ML estimates

At the ML-r²SCAN level, Li5RuO4 (C2/m) (remark: without LO-TO splitting) shows an ω_max(Γ) of 701 cm-1. According to ML-r2SCAN+U, Mn2Co3F10 (P-1) (remark: without LO-TO splitting) has an ω_max(Γ) of 498 cm-1. At the ML-r2SCAN+rVV10 level, K3Na2I5 (Immm) (remark: without LO-TO splitting) shows an ω_max(Γ) of 156 cm-1. According to ML-r2SCAN+U, Co2Pd2O7 (Cm) (remark: without LO-TO splitting) has an ω_max(Γ) of 680 cm-1. According to ML-r²SCAN, distrontium silicate (I4/mmm) (remark: without LO-TO splitting) has an ω_max(Γ) of 673 cm-1. At the ML-r²SCAN level, scandium(III) molybdate (C2/c) (remark: without LO-TO splitting) shows an ω_max(Γ) of 970 cm-1. At the ML-r2SCAN+U level, TiRuO3 (R3c) (remark: without LO-TO splitting) shows an ω_max(Γ) of 680 cm-1. At the ML-r²SCAN level, Ba6Ca3NbSn2Te6S12 (R3m) (remark: without LO-TO splitting) shows an ω_max(Γ) of 373 cm-1. According to ML-r2SCAN+rVV10, Al2Te2Se (P-6m2) (remark: without LO-TO splitting) has an ω_max(Γ) of 413 cm-1. According to ML-r²SCAN, Ba3Rh(CO)3 (P63/m) (remark: without LO-TO splitting) has an ω_max(Γ) of 1801 cm-1. At the ML-r2SCAN+U level, KV(SO4)2 (R-3) (remark: without LO-TO splitting) shows an ω_max(Γ) of 1254 cm-1. According to ML-r²SCAN, ScBi2AlO6 (P21/m) (remark: without LO-TO splitting) has an ω_max(Γ) of 710 cm-1. At the ML-r2SCAN+rVV10 level, SrMg3Se4 (Pm) (remark: without LO-TO splitting) shows an ω_max(Γ) of 327 cm-1. According to ML-r2SCAN+U, double perovskite Ca2NiWO6 (remark: without LO-TO splitting) has an ω_max(Γ) of 831 cm-1. According to ML-r²SCAN, Eu5Se2O12 (C2/m) (remark: without LO-TO splitting) has an ω_max(Γ) of 688 cm-1. According to ML-r²SCAN, La3V (Pnma) (remark: without LO-TO splitting) has an ω_max(Γ) of 167 cm-1. At the ML-r2SCAN+U level, Ba3CaCoO6 (R-3c) (remark: without LO-TO splitting) shows an ω_max(Γ) of 536 cm-1. At the ML-r2SCAN+rVV10 level, In(H3)2 (P21/c) (remark: without LO-TO splitting) shows an ω_max(Γ) of 2929 cm-1. According to ML-r2SCAN+U, BiCoMn2O6 (P21/c) (remark: without LO-TO splitting) has an ω_max(Γ) of 624 cm-1. At the ML-r2SCAN+rVV10 level, Pt2SeSO2 (Pnma) (remark: without LO-TO splitting) shows an ω_max(Γ) of 661 cm-1. At the ML-HSEsol level, ZnSnN2 (Pm) (remark: without LO-TO splitting) shows an ω_max(Γ) of 722 cm-1. At the ML-r²SCAN level, K3Cr3O8 (P-6) (remark: without LO-TO splitting) shows an ω_max(Γ) of 875 cm-1. According to ML-r2SCAN+rVV10, Sr3GeSe4 (Pmn21) (remark: without LO-TO splitting) has an ω_max(Γ) of 185 cm-1. At the ML-HSE level, Na2Zr12O25 (P1) (remark: without LO-TO splitting) shows an ω_max(Γ) of 832 cm-1. According to ML-r²SCAN, ScIr4Sn6 (P41212) (remark: without LO-TO splitting) has an ω_max(Γ) of 245 cm-1. According to ML-r²SCAN, MgSnSiO5 (Pnma) (remark: without LO-TO splitting) has an ω_max(Γ) of 1060 cm-1. According to ML-r2SCAN+U, Cu3Ta2O8 (P-1) (remark: without LO-TO splitting) has an ω_max(Γ) of 837 cm-1. According to ML-r2SCAN+U, Li2CaUF8 (I-4) (remark: without LO-TO splitting) has an ω_max(Γ) of 522 cm-1. According to ML-HSEsol, BaCaO2 (R-3m) (remark: without LO-TO splitting) has an ω_max(Γ) of 442 cm-1. According to ML-r²SCAN, K2TaCOF9 (P-1) (remark: without LO-TO splitting) has an ω_max(Γ) of 1572 cm-1. According to ML-r²SCAN, Mn2OsS4 (Fd-3m) (remark: without LO-TO splitting) has an ω_max(Γ) of 382 cm-1. At the ML-r²SCAN level, CaSnN2 (I-42d) (remark: without LO-TO splitting) shows an ω_max(Γ) of 658 cm-1.